Estimates, from a fitted model

Columns: ML-estimated melting point [kelvins]; ML-estimated formation enthalpy [eV/atom]; ML-estimated thermal conductivity [W/(m K)]; ML-estimated Debye temperature Θ_D [kelvins]; ML-estimated bulk modulus B [GPa]
CaB2, 2167 -0.39 53 800 120
Zn0.59Ca0.41O (space group P63mc), 1959 -2.40 7.0 430 110
K5Ca2LaBr12, 899 -2.18 0.64 170 16.4
Cs6LuHf3I18Cl3, 1035 -1.60 0.368 110 12.8
Mg2Ga3Br9Cl4, 487 -1.41 0.88 140 12.1
Br6Cs3Gd, 1006 -2.15 0.59 120 13.9
NaSiNO, 1603 -1.97 7.2 680 100
SmAgF4, 1135 -3.23 1.26 280 83